# Surrogate-model predictions (not calculations)

With ML-DFT-r2SCAN, we obtain for a (2 1 0) slab of SrLa2Si2 (P4/mbm) a r²SCAN adsorption energy of F of -3.11 eV.
With an ML model of the study of adsorption in HSE06+D4 (starting from r2SCAN's structures), we obtain for a (0001) slab of Li6MgTe4 (R-3m) an adsorption energy ΔE_O calculated with HSE06+D4 of 1.38 eV.
Calculations on a (0 0 1) slab of Ni4Pt4Cu5 (I4/m) with ML-DFT-r2SCAN yield a r²SCAN adsorption energy of N of 0.29 eV.
With an ML model of the study of adsorption in HSE06+D4 (starting from r2SCAN's structures), we obtain for a (0 1 3) slab of InPt2 (Pnma) an adsorption energy ΔE_H calculated with HSE06+D4 of -0.80 eV.
Calculations on a (0 0 1) slab of CsSb3O8 (Pmmn) with ML-RPBE yield a DFT-RPBE adsorption energy E_ads of O of 3.46 eV.
With an ML model of the study of adsorption in HSE06+D4 (starting from r2SCAN's structures), we obtain for a (0 1 0) slab of BaSiN2 (Cmce) an adsorption energy ΔE_H calculated with HSE06+D4 of 0.44 eV.
Calculations on a (3 1 0) slab of Na3Rh4Ga4 (I-43m) with ML-RPBE yield a RPBE-calculated adsorption energy E_ads for CO of -1.96 eV.
Calculations on a (0 0 1) slab of RbAuTe (Pmma) with ML-RPBE yield a DFT-RPBE adsorption energy E_ads of S of 0.49 eV.